Surrogate-model predictions

With surrogate r2SCAN+rVV10, we obtain for the cubic TiRu(111)/t-ZrO2(101) interface (remark: this method failed a lab check: work of separation) an ideal work of separation of 2.19 J/m^2.